Approximate values from a learned model:

When the In_Ge defect in ordered Ge₀.₁₈₇₅Si₀.₈₁₂₅ (P1, No. 1) is calculated with ML-HSE06 (remark: further charges may be stable), the E(-1/0) - E_VBM is 0.04 eV. We ran ML-r2SCAN+rVV10 on Ca(001) on Ni2Si(101) (Co2Si structure) (remark: this method failed a lab check) and found that its W_sep is 2.36 J m⁻².